Estimated by a model fitted to DFT

- P6/mmm ScB2(10-11) on P-4m2 AlInP2(112) [zincblende (110)]: surrogate r2SCAN+rVV10 (remark: this method failed a lab check: work of separation) work of separation 1.77 J/m^2
- RhTe (10-10)/RbCl (110) junction: surrogate r2SCAN+rVV10 (remark: this method failed a lab check: work of separation) work of separation 0.22 J/m^2
- CaMg2Sb2 (0001)/TlSbTe2 (0001) junction: surrogate r2SCAN+rVV10 work of separation 0.5 J/m^2
- Cu2SiS3 (010)/Sr2NBr (10-11) junction: surrogate r2SCAN+rVV10 work of separation 0.61 J/m^2
- Ag2GeO3 (001)/Na2HgO2 (001) junction: surrogate r2SCAN+rVV10 work of separation 0.65 J/m^2
- Pt3Te4 (0001)/Ti3Al (10-10) junction: surrogate r2SCAN+rVV10 work of separation 2.19 J/m^2
- HfSi2 (101) covered by Cd (0001): surrogate r2SCAN+rVV10 (remark: this method has passed no lab check, and failed one on pairs that react) work of separation 1.48 J/m^2
- I41md TaAs(101) on Fm-3m CaTe(100): surrogate r2SCAN+rVV10 (remark: this method failed a lab check: work of separation) work of separation 0.65 J/m^2
- RbDyO2 (0001)/cubic GeTe (110) junction: surrogate r2SCAN+rVV10 work of separation 0.3 J/m^2
- AgAlTe2 (103)/WS2 (0001) junction: surrogate r2SCAN+rVV10 work of separation 0.22 J/m^2
- Fd-3m HfMo2(100) on Fm-3m Ir(111): surrogate r2SCAN+rVV10 work of separation 5.53 J/m^2
- F-43m InP(110) on I-42m Cu2CdGeTe4(110): surrogate r2SCAN+rVV10 work of separation 0.83 J/m^2